Estimates for ideal, clean interfaces

## P6₃/mmc Co(0001) grown on Pmn2₁ WTe₂(001)
ML-predicted r2SCAN+rVV10 results
work of separation W_sep: 1.14 J/m²

## I4/m Ba₂CaWO₆(112) grown on I4̄2d AgGaS₂(101)
ML-predicted r2SCAN+rVV10 results
work of separation W_sep: 0.85 J/m²

## Fm3̄m Cu(110) grown on P4/nmm HfSiS(001)
ML-predicted r2SCAN+rVV10 results
work of separation W_sep: 1.32 J/m²

## F-43m BeTe(110) on Fm-3m PbF2(110)
ML-predicted r2SCAN+rVV10 results
work of separation W_sep: 1.2 J/m²

## Pm3̄m MgPd(111) grown on Fm3̄m Co(111)
ML-predicted r2SCAN+rVV10 results
work of separation W_sep: 2.79 J/m²

## Ca-terminated CaTiO₃(010) covered by W(110)
ML-predicted r2SCAN+rVV10 results
remark: this method failed a lab check: a work of adhesion's change between two substrates
work of separation W_sep: 1.47 J/m²

## P6₃/mmc MnSb(101̄0) grown on P6₃mc BeO(112̄0)
ML-predicted r2SCAN+rVV10 results
remark: this method failed a lab check: work of separation
work of separation W_sep: 0.22 J/m²

## CoSi(001) covered by Pt(001)
ML-predicted r2SCAN+rVV10 results
remark: this method has passed no lab check, and failed one on pairs that react
work of separation W_sep: 4.18 J/m²

## Fm3̄m HgF₂(100) grown on P3̄m1 AgScSe₂(101̄2)
ML-predicted r2SCAN+rVV10 results
work of separation W_sep: 1.43 J/m²

## Fm3̄m Ag(100) grown on P3̄m1 Sc₂C(101̄0)
ML-predicted r2SCAN+rVV10 results
work of separation W_sep: 1.7 J/m²

## R-3m CdCN2(01-12) on P4/nmm WO3(001)
ML-predicted r2SCAN+rVV10 results
work of separation W_sep: 0.48 J/m²

## Ti₂N(101) covered by AgMg(110)
ML-predicted r2SCAN+rVV10 results
remark: this method has passed no lab check, and failed one on pairs that react
work of separation W_sep: 2.21 J/m²